hexagonal WS2(0001) contacted by α-Co2Si(101), coincidence cell 2 by ML-r²SCAN+rVV10 with HSE06 band edges (remark: this method failed a lab check) → electron barrier height 0.71 eV
Mn2ZnCe [#164], (10-12) slab by ML-r2SCAN → γ_surf 1.23 J/m^2
Cr3Ir on amorphous SiO2 by ML-r2SCAN (remark: a learned potential made the glass; this method failed a lab check) → effective work function (EWF) 4.27 eV
La2Rh5C3 [P4/mbm] by ML-r²SCAN, from the Fermi surface → mean free-carrier plasma frequency ωpl 2.92 eV
cubic PbSe(111) deposited on monoclinic La2Si2O7(011) by ML-r²SCAN+rVV10 with HSE06 band edges → valence band offset Ev(PbSe) − Ev(La2Si2O7) 2.85 eV
interface between Si3Ru and amorphous SiO2 by ML-r2SCAN (remark: a learned potential made the glass) → unrelaxed work of separation 0.56 J/m^2
interface between Cr3Ge and Ge(100) by ML-r2SCAN → γ_int 1.79 J/m^2
Ge2VO6 [#65], 300 K by ML-r²SCAN+U → isotopically pure κph 27.9 W/mK